These calculated values have been blurred a little, so none is exact

Mobile interstitial S in charge state +2 in ZrO2 (space group P21/c) (monoclinic) was studied in approximate r2SCAN, where its migration enthalpy (within the (1 0 0) plane) equals 2.24 eV. W_i carrying total charge +2 in orthorhombic YF3 (unpaired electrons: 2) was studied in approximate r2SCAN, where its energy barrier for diffusion (excluding formation) (along [0 1 0]) equals 1.53 eV. The Ti_Cu-V_Cu pair in Cu (space group Fm-3m) (fcc) was studied in approximate r2SCAN, where its migration barrier (in all three dimensions) equals 1.05 eV. Sb migration by the interstitial mechanism in InGaAs2 (space group P-4m2) (ordered zinc-blende, charge +1) was studied in approximate r2SCAN (remark: The search reached its limit of time before it had tried every likely hop, so a lower path is likelier than usual), where its migration barrier (along [1 0 0]) equals 0.85 eV. Mo_i, q = +2 in quartz-type GeO2 (unpaired electrons: 2) was studied in approximate r2SCAN, where its migration barrier (along [0 0 1]) equals 1.61 eV. Sb interstitial in charge state +3 in ZrSiO4 (zircon-type) was studied in approximate r2SCAN, where its kinetic barrier to long-range diffusion (along [0 0 1]) equals 1.53 eV. Vanadium hopping between interstitial positions in Al2O3 (space group C2/m, No. 12) (θ-phase, +3 charge state, unpaired electrons: 2) was studied in approximate HSE06 hybrid DFT, where its migration barrier (along [0 1 0]) equals 0.89 eV. Within approximate HSE06, In(i) carrying total charge +1 in ZnSe (zinc-blende) is found to have a migration barrier (in all three dimensions) of 0.41 eV.